These calculated values have been blurred a little, so none is exact

polar orthorhombic HfO2, C_O-Ta_Hf pair by approximate HSE06 → binding energy in the neutral charge state 2.43 eV